Every entry in this file is a machine-learned estimate of what the listed functional would return, not a calculated or measured result. Some random noise has been added.

Modelling bulk 2H-WS2 with the Cl_i defect sitting right next to the Ti_i defect with ML-HSE06, one finds that the neutral-pair binding energy is 1.5 eV.
Result for Bi substituting for Si at the junction of HfGe (FeB type) and SiGe(001) (remark: an idealized interface), ML-r2SCAN level, dopant segregation energy: -0.43 eV.
System: a pair of adjacent defects in bulk 2H-MoS2 comprising Au occupying one Mo site and the Nb_i defect (remark: all defects neutral); functional: ML-HSE06; pair binding energy: 5.6 eV.
The ML-HSE06 result for the neutral-interstitial binding energy of the defect in germanium made by adding Hf at an interstitial site to the B3V complex is 5.7 eV.
